Q: What does ML-r²SCAN+rVV10 give for amorphous Ta34Ti30Ge27Hf9 oxide (remark: a learned potential made the glass)?
A: The formation energy is -2.8 eV/atom.

Task: estimate the ML-r²SCAN+rVV10 result for amorphous Y41Si28Sn31 (remark: a learned potential made the glass).
Answer: formation energy -0.5 eV/atom

Task: estimate the ML-r²SCAN+rVV10 result for amorphous Sn63Mg34B3 oxynitride with 54% N (remark: a learned potential made the glass).
Answer: formation energy -1.2 eV/atom

Q: What does ML-r²SCAN+rVV10 give for amorphous B₀.₆₇Sr₀.₃₃O₀.₈₄N₀.₃₃ (remark: a learned potential made the glass)?
A: The formation energy is -2.3 eV/atom.